Estimates, from a fitted model

# ML-estimated shear modulus [GPa]
Ti6SiSnC4 = 125
As6O = 19.2
SrTb0.08Dy1.92Al2O7 = 110
IrCr = 180
RbGaO2 = 32.8
Ba2H7Al5O13 = 34.0
NaAlGe3O8 = 37.9
Cs4Rb3Pb2Cl15 = 5.8
As3W5 = 96
Br3N = 5.0
Cu3F = 37.8
SrZnI4 = 8.1
Cu3Al = 44.8
Ti2AlGe0.75N0.25 = 85
ScIr5 = 145
CoSi2Ni3 = 76
Li0.5MgO1.9S0.1 = 66
Ba0.94Mg0.06Se = 22.7
Ba2MgAsP = 22.3
GaGeMo = 101
Ge0.94Fe0.06O1.972H0.016 = 42.5
hexagonal Ti3Si0.9Ge0.1C2 (space group P6_3/mmc) = 141
Mn0.98Mg0.01Ca0.0098Sr0.0002CO3 = 47.8
rhombohedral Mn0.98Mg0.01Pr0.001Ca0.009CO3 (space group R-3c) = 47.9
NdCoPS = 54
Cd3N = 28.3
LaNi3.96Fe1.04 = 49.1
KCa3H3Br4 = 15.7
CsCF5 = 5.00
TaTcO6 = 26.7
cubic Ba0.92Ni4Sb6.33Sn5.67 (space group Im-3) = 45.3
ScNb2C = 66